amorphous Al58La23Si19 oxide
functional: ML-r2SCAN+rVV10
remark: a learned potential made the glass
energy of formation: -3.3 eV per atom

NaPbGaCl6 (C2)
functional: ML-r2SCAN+U+rVV10
CBM effective mass: 1.6 m_0

monolayer phosphorene on Bi(0001)
functional: ML-r2SCAN+rVV10 with HSE06 band edges
remark: this method failed a lab check
electron Schottky barrier: 0.5 eV

Ag(001)–monazite-type LaPO4(001) interface
functional: ML-r2SCAN+rVV10
remark: this method failed a lab check
work of separation W_sep: 0.6 J/m2

Pd3Zn2Al2 (R-3m)
functional: ML-r²SCAN
intraband plasma frequency: 6.5 eV

Hf4RhGa (P2/c)
functional: ML-r²SCAN
bulk modulus K: 133 GPa

SrAl(BO3)F2 (P-62c), Al vacancy (VAl)
functional: ML-HSE06
remark: further charges may be stable
charge-state transition level (+1/0) referenced to the VBM: 1.2 eV

ordered Zn0.5Cd0.5Se0.5S0.5 (P-42m)
functional: ML-r²SCAN
ion-clamped dielectric constant (r²SCAN): 6.0